These calculated values have been blurred a little, so none is exact

According to approximate HSE06 hybrid DFT, the complex formed by a F-on-O substitution and the Hf vacancy in ferroelectric orthorhombic HfO<sub>2</sub> (remark: the host may rearrange around F_O–v_Hf(0); F_O–v_Hf can rearrange into a lower defect; the host may rearrange around v_Hf(-1); v_Hf can rearrange into a lower defect) has an E<sub>bind</sub> for (F<sub>O</sub>-V<sub>Hf</sub>)<sup>0</sup> from F<sub>O</sub><sup>+</sup> + V<sub>Hf</sub><sup>-</sup> (positive = bound) of 0.76 eV.
At the approximate HSE06 hybrid DFT level, the complex formed by a F-on-C substitution and a P-on-C substitution in 4H-SiC shows an E<sub>bind</sub> for (F<sub>C</sub>-P<sub>C</sub>)<sup>+</sup> from F<sub>C</sub><sup>0</sup> + P<sub>C</sub><sup>+</sup> (positive = bound) of 1.22 eV.
According to approximate HSE06 hybrid DFT, a vacancy of O next to interstitial H in α-Al2O3 in R-3c has an E<sub>bind</sub> for neutral pair from neutral constituents (positive = bound) of 2.91 eV.
At the approximate HSE06 hybrid DFT level, F on O's site next to F on O's site in Si2N2O in Cmc21 shows an E<sub>bind</sub> for Fermi level in the middle of the gap (positive = bound) of -0.44 eV.
At the approximate HSE06 hybrid DFT level, the complex formed by a La-on-Hf substitution and a Mg-on-Hf substitution in monoclinic ordered Hf<sub>0.5</sub>Zr<sub>0.5</sub>O<sub>2</sub> in Pc, monoclinic (an ordered alloy) (remark: the host may rearrange around La_Hf–Mg_Hf(+2); the host may rearrange around La_Hf(+1); the host may rearrange around Mg_Hf(+1); a lower state of Mg_Hf(+1) may be missing) shows an E<sub>bind</sub> for (La<sub>Hf</sub>-Mg<sub>Hf</sub>)<sup>2+</sup> from La<sub>Hf</sub><sup>+</sup> + Mg<sub>Hf</sub><sup>+</sup> (positive = bound) of 0.97 eV.
According to approximate HSE06 hybrid DFT, interstitial H next to interstitial H in zinc-blende ZnSe in F-43m has an E<sub>bind</sub> for (H<sub>i</sub>-H<sub>i</sub>)<sup>0</sup> from H<sub>i</sub><sup>-</sup> + H<sub>i</sub><sup>+</sup> (positive = bound) of 2.31 eV.
At the approximate HSE06 hybrid DFT level, the complex formed by a Ga-on-Si substitution and a Hf-on-Si substitution in α-quartz SiO<sub>2</sub> in P3<sub>2</sub>21, trigonal (remark: Ga_Si–Hf_Si(+1) has rearranged away from the named sites; the host may rearrange around Ga_Si–Hf_Si(+1)) shows an E<sub>bind</sub> for (Ga<sub>Si</sub>-Hf<sub>Si</sub>)<sup>+</sup> from Ga<sub>Si</sub><sup>+</sup> + Hf<sub>Si</sub><sup>0</sup> (positive = bound) of 0.53 eV.
According to approximate HSE06 hybrid DFT, Mg on Sc's site next to a vacancy of Sc in cubic Sc2O3 in Ia-3 (remark: Mg_Sc–v_Sc(-4) may not be converged) has an E<sub>bind</sub> for (Mg<sub>Sc</sub>-V<sub>Sc</sub>)<sup>4-</sup> from Mg<sub>Sc</sub><sup>-</sup> + V<sub>Sc</sub><sup>3-</sup> (positive = bound) of -1.08 eV.
At the approximate HSE06 hybrid DFT level, the complex formed by a C-on-N substitution and a Zn-on-Al substitution in AlN shows an E<sub>bind</sub> for (C<sub>N</sub>-Zn<sub>Al</sub>)<sup>-</sup> from C<sub>N</sub><sup>0</sup> + Zn<sub>Al</sub><sup>-</sup> (positive = bound) of 0.48 eV.
At the approximate HSE06 hybrid DFT level, the complex formed by a P-on-Te substitution and a P-on-Te substitution in ZnTe shows an E<sub>bind</sub> for Fermi level at the valence band maximum (positive = bound) of 0.12 eV.
According to approximate HSE06 hybrid DFT, the complex formed by a H interstitial and a H interstitial in InP has an E<sub>bind</sub> for (H<sub>i</sub>-H<sub>i</sub>)<sup>0</sup> from H<sub>i</sub><sup>-</sup> + H<sub>i</sub><sup>+</sup> (positive = bound) of 2.06 eV.
At the approximate HSE06 hybrid DFT level, B on Ga's site next to O on As's site in zinc-blende GaAs in F-43m (remark: B_Ga–O_As(-3) has rearranged away from the named sites; the host may rearrange around O_As(-1)) shows an E<sub>bind</sub> for (B<sub>Ga</sub>-O<sub>As</sub>)<sup>3-</sup> from B<sub>Ga</sub><sup>0</sup> + O<sub>As</sub><sup>-</sup> + 2 e⁻ (positive = bound) of 1.11 eV.